In0.125Al0.875N/In0.375Al0.625N heterojunction grown on AlN(0001)
functional: ML-HSE06 + spin-orbit coupling
remark: this method failed a lab check
valence band offset ΔEv (positive if lower in the second layer): -0.61 eV

InAs/In0.125Al0.3125Ga0.5625As0.1875Sb0.8125 heterojunction grown on AlAs(001)
functional: ML-HSE06 + spin-orbit coupling
remark: this method failed a lab check
valence band offset ΔEv (positive if lower in the second layer): -0.54 eV

Ge/In0.8125Ga0.1875As0.625P0.375 on In0.25Al0.75As(001)
functional: ML-HSE06 + spin-orbit coupling
remark: this method failed a lab check
valence band offset ΔEv (positive if lower in the second layer): 0.60 eV

Si0.03125Ge0.96875/Si0.75Ge0.25 on Si0.6875Ge0.3125(001)
functional: ML-HSE06 + spin-orbit coupling
remark: this method failed a lab check
valence band offset ΔEv (positive if lower in the second layer): 0.73 eV

In0.0625Ga0.9375P/Al0.375Ga0.625As0.625P0.375 heterojunction grown on Al0.75Ga0.25P(001)
functional: ML-HSE06 + spin-orbit coupling
remark: this method failed a lab check
valence band offset ΔEv (positive if lower in the second layer): -0.23 eV

In0.4375Ga0.5625As/In0.0625Al0.125Ga0.8125As on InP(001)
functional: ML-HSE06 + spin-orbit coupling
remark: this method failed a lab check
valence band offset ΔEv (positive if lower in the second layer): -0.07 eV

Al0.625Ga0.375As/GaAs on Ge(110)
functional: ML-HSE06 + spin-orbit coupling
remark: this method failed a lab check
valence band offset ΔEv (positive if lower in the second layer): -0.36 eV

In0.625Al0.375As/In0.1875Al0.8125As heterojunction grown on GaP(110)
functional: ML-HSE06 + spin-orbit coupling
remark: this method failed a lab check
valence band offset ΔEv (positive if lower in the second layer): 0.44 eV